{"compound": "La4InGe2", "space_group": "I-42d", "method": "ML-r2SCAN", "elastic shear modulus [GPa]": 19.9}
{"compound": "Ir/AlGaN2 (0001) interface", "method": "ML-r2SCAN", "interfacial energy γ [J m-2]": 1.46}